Machine-learning estimates, not calculations

## SrCaGe(001) [Pnma] with an YPt₃(100) [Pm3̄m] overlayer
estimated r²SCAN+rVV10 results
remark: this method failed a lab check: work of separation
work of separation (WoS): 3 J/m²

## R-3m RbSmO2(0001) on P42/mnm SnO2(100)
estimated r²SCAN+rVV10 results
work of separation (WoS): 0.6 J/m²

## Nb₃Se₄(112̄0) [P6₃/m] with an InBi(001) [P4/nmm] overlayer
estimated r²SCAN+rVV10 results
work of separation (WoS): 0.42 J/m²

## YFeO₃(110) [Pnma] with a ZrMo₂(111) [Fd3̄m] overlayer
estimated r²SCAN+rVV10 results
remark: this method failed a lab check: work of separation
work of separation (WoS): 3.5 J/m²

## Pm-3m CuAu3(111) on Pnma TlAgTe(101)
estimated r²SCAN+rVV10 results
remark: this method failed a lab check: work of separation
work of separation (WoS): 1.12 J/m²

## ZrO₂(111̄) [P2₁/c] with a Sr₄As₂O(001) [I4/mmm] overlayer
estimated r²SCAN+rVV10 results
work of separation (WoS): 0.7 J/m²

## BaSnO₃(100) [Pm3̄m] with a Bi(011̄2) [R3̄m] overlayer
estimated r²SCAN+rVV10 results
remark: this method failed a lab check: work of separation
work of separation (WoS): 0.71 J/m²

## Ba₄Sb₂O(001) [I4/mmm] with a La₂Sn₂O₇(100) [Fd3̄m] overlayer
estimated r²SCAN+rVV10 results
work of separation (WoS): 2.51 J/m²

## Ag(001)/B-terminated MgB₂(101̄4) stack
estimated r²SCAN+rVV10 results
remark: this method has passed no lab check, and failed one on pairs that react
interfacial cleavage energy: 1.79 J/m²

## Pm-3n V3Sn(110) on Pnnm PtGe2(110)
estimated r²SCAN+rVV10 results
work of separation (WoS): 4.45 J/m²

## Fm-3m ScB12(110) on Fm-3m Mg2Ge(110)
estimated r²SCAN+rVV10 results
remark: this method failed a lab check: work of separation
work of separation (WoS): 2.25 J/m²

## Cmcm Pd3Te2(010) on P21/m HfTe3(001)
estimated r²SCAN+rVV10 results
work of separation (WoS): 0.99 J/m²